The ML-estimated band gap energy of Cu$_{2}$GeMnTe$_{4}$, for what it's worth, is 0.56 eV.

The ML-estimated band gap energy of Br$_{2}$O$_{11}$Sb$_{8}$, for what it's worth, is 3.23 eV.

The ML-estimated band gap energy of GaNO$_{6}$Sr$_{2}$, for what it's worth, is 3.51 eV.

The ML-estimated band gap energy of Ag$_{3}$SBr$_{0.9}$I$_{0.1}$, for what it's worth, is 1.12 eV.

The ML-estimated band gap energy of BaMn$_{2}$Bi$_{1.95}$Sb$_{0.05}$ (space group No. 139), for what it's worth, is 1.19 eV.

The ML-estimated band gap energy of BaMgSe$_{4}$Si, for what it's worth, is 3.12 eV.

The ML-estimated band gap energy of As$_{2}$Cl$_{3}$La$_{5}$Se$_{9}$, for what it's worth, is 1.84 eV.

The ML-estimated band gap energy of Cd$_{2.71}$La$_{0.29}$Si$_{0.5}$Bi$_{2.5}$O$_{8}$, for what it's worth, is 3.05 eV.

The ML-estimated band gap energy of CsCd4Sb5Se12, for what it's worth, is 1.75 eV.

The ML-estimated band gap energy of K<sub>3</sub>SmCoSiS<sub>6</sub>, for what it's worth, is 2.39 eV.

The ML-estimated band gap energy of Tm2MgGeAs4, for what it's worth, is 1.14 eV.

The ML-estimated band gap energy of GaLuO$_{3}$, for what it's worth, is 4.56 eV.